{"compound": "Li₂PdSb", "space_group": "F-43m", "method": "ML-r2SCAN+rVV10", "enthalpy of formation [eV atom⁻¹]": -0.69}
{"compound": "amorphous Te₀.₇₅Ba₀.₂₅O₁.₇₅", "method": "ML-DFT (r2SCAN)", "remark": "a learned potential made the glass", "static dielectric constant": 17.5}
{"compound": "MnAuTe4", "space_group": "P21/c", "system": "(100) surface", "method": "ML-DFT (r2SCAN)", "specific surface energy [J/m2]": 0.21}
{"compound": "ordered Rb₁.₅K₀.₅MgCl₄", "space_group": "P-3m1", "method": "ML-r2SCAN+rVV10", "m_h [m_0]": 6.6}
{"compound": "RbGd(NH₂)₄", "space_group": "C2/c", "method": "ML-DFT (r2SCAN)", "effective mass of electrons [m_0]": 0.47}
{"compound": "LaMgScO₄", "space_group": "Pnma", "method": "ML-DFT (r2SCAN)", "bulk modulus B_0 [GPa]": 134}
{"compound": "film of P6₃/mmc Cr₂AlC(0001) on P6₃/mcm Hf₅Ge₃(0001)", "method": "ML-r2SCAN+rVV10", "remark": "this method failed a lab check", "work of separation [J/m2]": 4.39}
{"compound": "monolayer SnSe2 on VSe2", "method": "ML-r2SCAN+rVV10", "work of separation without relaxation [J/m2]": 0.25}
{"compound": "Tb2FeSn6", "space_group": "Fm-3m", "method": "ML-DFT (r2SCAN)", "shear modulus G [GPa]": 23.3}
{"compound": "amorphous As34Ge30S22Se14", "method": "ML-r2SCAN+D3", "remark": "a learned potential made the glass", "estimated band gap excluding tail states [eV]": 1.46}
{"compound": "DyCuMgSe₃", "space_group": "P2₁/m", "method": "ML-DFT (r2SCAN)", "remark": "4f levels left out", "estimated energy band gap [eV]": 0.96}
{"compound": "Rb2TePb2IBr3", "space_group": "R-3c", "method": "ML-r2SCAN+rVV10", "shear modulus G [GPa]": 8.8}
{"compound": "LiBe₅ZnBS₄O₄", "space_group": "P-42m", "method": "ML-DFT (r2SCAN)", "estimated energy band gap [eV]": 3.74}
{"compound": "ordered In₀.₇₅Ga₀.₂₅Sb", "space_group": "Pm", "method": "ML-r2SCAN+rVV10", "estimated energy band gap [eV]": 0.00}
{"compound": "Ba₄Cu₁₄Ir₃", "space_group": "P-6m2", "method": "ML-DFT (r2SCAN)", "enthalpy of formation [eV atom⁻¹]": -0.01}
{"compound": "film of Fm-3m K₂S(110) on P6₃mc CdS(0001)A", "method": "ML-r2SCAN+rVV10", "remark": "this method failed a lab check", "work of separation [J/m2]": 0.79}